Neural-network predictions (not simulated directly):

According to ML-DFT-r2SCAN, Pd2ZnHfEr in C2/m has a formation energy of -0.7 eV per atom.
According to ML-r2SCAN+D3, a-Te0.61Si0.2Se0.19 (remark: a learned potential made the glass) has a formation energy of -0.1 eV/atom.
At the ML-DFT-r2SCAN level, P/Be site exchange in AlBe2PN4 in I-42m (charge: 0) shows an energy to exchange two nearby atoms of 3.1 eV.
At the ML-r2SCAN+rVV10 level, SrAg2SnSe3S in Cc (remark: without LO-TO splitting) shows a highest zone-center phonon of 336 cm⁻¹.